To the reader: each result here is what a machine-learned model estimates the named functional would give, not a calculation or measurement. Some random noise has been added.

Note on an interstitial Ti atom adjacent to one Fe atom in place of a host Zn atom in zinc-blende ZnTe: binding energy (cost of moving the two defects far apart, all species neutral) with estimated HSE06 is about 2.73 eV.
Here the impurity-modified work of separation for the Mo(110)/B-ended aluminium diboride-type TiB2(0001) interface with H at 5.5 atoms per nm² (remark: this method has passed no lab check, and failed one on pairs that react) is given by estimated r2SCAN+rVV10 as 5.1 J/m2.
For reference, the estimated HSE06 defect binding energy (pair and separate parts all uncharged, positive means bound) for Ag substituting for Ge in the first coordination shell of one Re atom in place of a host Si atom in SiGe, ordered as zinc blende (the real alloy is random) is 0.9 eV.
Evaluating the work of adhesion (energy per area to part the interface into relaxed surfaces, leaving the impurity where the energy is lower) for Cu(111) in contact with corundum-type In2O3(0001) across an interface containing 7.6e14 Cr atoms per square centimetre (remark: this method failed a lab check: a work of adhesion's change between two substrates) with estimated r2SCAN+rVV10 gives about 2.6 J/m2.
In the case of Ag(001) in contact with In2O3(0001) (corundum structure) across an interface containing an amount of Cl equivalent to 1/4 ML (remark: not checked against measurements), the relaxed interfacial work of separation from estimated r2SCAN is about 0.26 J/m2.
Result for Au(001) in contact with VB(111) (CrB structure) across an interface containing 11.4 atoms of F per square nanometre (remark: not checked against measurements), estimated r2SCAN level, relaxed separation energy per unit area: 0.2 J/m2.
The estimated r2SCAN prediction for the minimum segregation energy (interface minus semiconductor interior, at the most favourable site) of a single Pd interstitial at the amorphous Al2O3/Si(001) interface (remark: an idealized interface; a learned potential made the glass) is -0.68 eV.
Entry for substitutional B on the Si site and substitutional Li on the Zr site side by side in zircon, ZrSiO4: estimated HSE06 pair dissociation energy (energy needed to split the neutral pair into isolated neutral defects) = about 1.3 eV.
Entry for substitutional Te on the Si site at the interface of La (fcc) on Si(111) (remark: an idealized interface): estimated r2SCAN interface segregation energy = -0.85 eV.
The best-site segregation energy (interface minus semiconductor interior) for one Zr atom in an interstitial position at the interface of Si(001) with an overlayer of amorphous CaO (remark: an idealized interface; a learned potential made the glass), according to estimated r2SCAN, is -4.6 eV.
For one Ag atom in an interstitial position added to a dopant-vacancy complex of composition AlV in Si (remark: all defects neutral), the binding energy of the added interstitial expected from estimated HSE06 is 3.69 eV.
For a system consisting of an interstitial B atom placed at the Pt5Ga3-on-Si(001) interface (remark: an idealized interface), the estimated r2SCAN segregation energy (energy change on moving the dopant from inside the semiconductor to its most stable interface site) is about -3.12 eV.
For reference, the estimated r2SCAN dopant segregation energy (positive if the dopant prefers the semiconductor interior to every interface site) for one Hf atom in an interstitial position located at the Si(001)/amorphous Zr0.9Al0.1O1.95 boundary (remark: an idealized interface; a learned potential made the glass) is -2.6 eV.
For a complex of an interstitial Au atom and a vacancy on the Se sublattice at nearest-neighbour separation in WSe2 (P63/mmc), we find the estimated HSE06 defect-pair binding energy (all species neutral, positive for attraction) to be about 2.5 eV.
[estimated r2SCAN] The segregation energy (dopant energy at the best interface site minus that inside the semiconductor) for one Ti atom in an interstitial position at the interface of amorphous Ho2Si2O7 on Si(001) (remark: an idealized interface; a learned potential made the glass) is -4.8 eV.
System: the interface between Ce(111) and C54-type TiSi2(111) containing an amount of N equivalent to 0.86 ML (remark: not checked against measurements); functional: estimated r2SCAN; relaxed separation energy per unit area: 0.9 J/m².
The entry for Sb at a site normally held by Si and substitutional W on the Si site side by side in Si (Fd-3m) records the estimated HSE06 binding energy (energy released when two neutral defects form a neutral pair) as about 1.19 eV.
Modelling SnO2 containing Te on the O sublattice and an interstitial Ag atom as nearest neighbours with estimated HSE06, one finds that the pair binding energy (neutral charge states, negative if unbound) is 0.6 eV.
